{"formula": "TiV6Mo5", "sg": "Cmmm", "xc": "ML-r2SCAN meta-GGA", "reflectivity (650 nm) [%]": 60.0}
{"formula": "triclinic Ti2Al2V8Si3Pt4", "sg": "P1, No. 1", "xc": "ML-r2SCAN meta-GGA", "formation energy per atom including spin-orbit coupling [eV atom⁻¹]": -0.67}
{"formula": "CoSn (10-10) [P6/mmm]/TiSe2 (0001) [P-3m1] stack", "xc": "ML-r²SCAN+rVV10", "contact potential difference V_CPD [eV]": -1.18}
{"formula": "orthorhombic Sr7NiO8", "sg": "Fmmm, No. 69", "case": "at 300 kelvin", "xc": "ML-r²SCAN+U", "percentage share of four-phonon interactions in the scattering of heat-conducting phonons": 11.1}
{"formula": "Rb2ThTeO6", "sg": "Fm-3m", "xc": "ML-r²SCAN shifted to the HSE06 gap", "α_dir(589 nm) [per μm]": 0.0}
{"formula": "SrMgPd10", "sg": "P4", "xc": "ML-r2SCAN meta-GGA", "optical dielectric constant (real part, 633 nm)": -8.2}
{"formula": "CsKMo2O7", "sg": "P21/c", "xc": "ML-r2SCAN meta-GGA", "average longitudinal optical (LO) phonon energy [meV]": 33.0}
{"formula": "NaHg12", "sg": "Pm-3n", "xc": "ML-r2SCAN meta-GGA", "imaginary part of the relative permittivity at 633 nm": 22.5}
{"formula": "La3SbSi3", "sg": "C2/m", "xc": "ML-r2SCAN meta-GGA", "ωp,min [eV]": 1.72}
{"formula": "monoclinic MnNbSe5", "sg": "P21/m, No. 11", "xc": "ML-r²SCAN+rVV10", "C66 [GPa]": 19.5}
{"formula": "SnS2 (0001) [P-3m1]/SrCaSn (101) [Pnma]", "xc": "ML-r²SCAN+rVV10 with HSE06 band edges", "conduction band offset of SnS2 with respect to SrCaSn [eV]": 0.08}
{"formula": "orthorhombic Cs2Mn3Pb2SF10", "sg": "Imm2, No. 44", "xc": "ML-HSE06 hybrid DFT", "electronic contribution to the polarizability [Å³ per formula unit]": 32.1}